Pr2LuTh4Bi6 [Cmmm, no. 65] by ML-r²SCAN => tensile modulus 83 GPa